Machine-learned estimates follow: all values approximate what the named method would give, and none is a calculation or measurement. Some random noise has been added.

Going by surrogate HSE06, the neutral-state binding energy for the nearest-neighbour configuration of substitutional Ca on the Si site and Cr at a site normally held by Si in silicon should be 1.79 eV.
In surrogate HSE06, the neutral complex binding energy associated with an interstitial S atom adjacent to a single In atom replacing Ge in SiGe (F-43m) is 0.4 eV.
When an interstitial Mo atom in the first coordination shell of a single Al interstitial in Ge is treated with surrogate HSE06, the neutral-pair binding energy (positive when the pair is more stable than its separate neutral parts) is 0.86 eV.
Evaluating the binding energy (separated minus paired, all defects neutral) for substitutional Cd and Sr occupying one Si site in adjacent positions in the Si lattice with surrogate HSE06 gives 1.58 eV.
Surrogate HSE06 pair binding energy (neutral charge states, negative if unbound) for the 1NN complex of the Sn-on-Si substitution with substitutional Sn on the Si site in Si: 0.3 eV.
Method: surrogate HSE06; property: binding energy (separated minus paired, all defects neutral); structure: a complex of a single Zn interstitial and the Pd interstitial at nearest-neighbour separation in Si (Fd-3m); value: about 1.1 eV.
With surrogate HSE06, the association energy (energy released on pairing, with all species neutral) for the nearest-neighbour pair of Li substituting for Si and a single Ag interstitial in SiGe (F-43m) is 3.1 eV.
